Calculated results with some random noise added

Si2N2O [Cmc21], La migration by the interstitial mechanism, orthorhombic, charge +3 by approximate r2SCAN => diffusion barrier (along [0 0 1]) 1.37 eV